BaSn0.5Ge0.5O3/Sr0.5Ca0.5Hf0.25Sn0.75O3 on LaInO3(001) | an ML model of a dielectric-dependent hybrid with spin–orbit coupling (remark: this method failed a lab check) | conduction band offset E_c(Sr0.5Ca0.5Hf0.25Sn0.75O3) − E_c(BaSn0.5Ge0.5O3): 2.85 eV
YGaO3/BiLuO3, strained to KTa0.25Sb0.75O3 (001) | an ML model of a dielectric-dependent hybrid with spin–orbit coupling (remark: this method failed a lab check) | conduction band offset E_c(BiLuO3) − E_c(YGaO3): -0.90 eV
CaSn0.75Ge0.25O3/BiGaO3, strained to KNbO3 (001) | an ML model of a dielectric-dependent hybrid with spin–orbit coupling (remark: this method failed a lab check) | conduction band offset E_c(BiGaO3) − E_c(CaSn0.75Ge0.25O3): 0.19 eV
β-Ga2O3/β-Al0.5In0.5GaO3, strained to β-In0.25Ga1.75O3 (001) | an ML model of a dielectric-dependent hybrid with spin–orbit coupling (remark: this method failed a lab check) | conduction band offset E_c(β-Al0.5In0.5GaO3) − E_c(β-Ga2O3): 0.06 eV
Y0.5Bi0.5GaO3/LaScO3, strained to AgTaO3 (001) | an ML model of a dielectric-dependent hybrid with spin–orbit coupling (remark: this method failed a lab check) | conduction band offset E_c(LaScO3) − E_c(Y0.5Bi0.5GaO3): 1.16 eV
β-Al0.25In0.25Ga1.5O3/β-AlIn0.25Ga0.75O3, strained to β-Ga2O3 (010) | an ML model of a dielectric-dependent hybrid with spin–orbit coupling (remark: this method failed a lab check) | conduction band offset E_c(β-AlIn0.25Ga0.75O3) − E_c(β-Al0.25In0.25Ga1.5O3): 0.63 eV
β-(Al0.25Ga0.75)2O3/β-Al0.75In0.5Ga0.75O3, strained to β-Al0.75In0.25GaO3 (−201) | an ML model of a dielectric-dependent hybrid with spin–orbit coupling (remark: this method failed a lab check) | conduction band offset E_c(β-Al0.75In0.5Ga0.75O3) − E_c(β-Al0.5Ga1.5O3): -0.10 eV
SrZr0.75Hf0.25O3/BaSnO3, strained to BaSn0.5Ti0.5O3 (001) | an ML model of a dielectric-dependent hybrid with spin–orbit coupling (remark: this method failed a lab check) | conduction band offset E_c(BaSnO3) − E_c(SrZr0.75Hf0.25O3): -2.83 eV